Surrogate-model predictions

Calculations on the anti-ThCr2Si2-type Gd₂BiO₂(001)/hexagonal MoS₂(0001) interface with estimated r2SCAN+rVV10 (remark: this method failed a lab check: work of separation) yield an ideal work of separation of 2.24 J m-2. Calculations on the orthorhombic YGe(010)/stannite-type Cu₂CdGeTe₄(110) interface with estimated r2SCAN+rVV10 (remark: this method failed a lab check: work of separation) yield an ideal work of separation of 1.67 J m-2. Calculations on the hexagonal BaNiO₃(10-10)/orthorhombic SiS₂(100) interface with estimated r2SCAN+rVV10 yield an ideal work of separation of 0.17 J m-2. Calculations on P42/mcm AgTaF6(001) on R-3c Fe2O3(10-11) with estimated r2SCAN+rVV10 yield an ideal work of separation of 1 J m-2.